Properties predicted by machine learning for materials that may not exist

According to ML-r2SCAN, Ga3V [P63/mmc] has a plasmonic quality −ε1/ε2 at 633 nm of 0.0. According to ML-r2SCAN, orthorhombic Mn3SiNi3Ge [Imm2] has a plasmonic quality −ε1/ε2 at 633 nm of 0.0. According to ML-r2SCAN, tetragonal AuRh3Ca2Sb4 [P-4m2] has a plasmonic quality −ε1/ε2 at 633 nm of 0.5. According to ML-r2SCAN, orthorhombic In2Ag3Sr2 [Cmcm] has a plasmonic quality −ε1/ε2 at 633 nm of 0.3. At the ML-r2SCAN level, hexagonal Mg2Rh3Ti [P6/mmm] shows a plasmonic quality −ε1/ε2 at 633 nm of 0.1. At the ML-r2SCAN level, orthorhombic Zn4Si3 [Immm] shows a plasmonic quality −ε1/ε2 at 633 nm of 0.3. According to ML-r2SCAN, tetragonal Zn2AgCa5 [I4/mcm] has a plasmonic quality −ε1/ε2 at 633 nm of 1.6. At the ML-r2SCAN level, cubic PtRhAuY [F-43m] shows a plasmonic quality −ε1/ε2 at 633 nm of 0.2.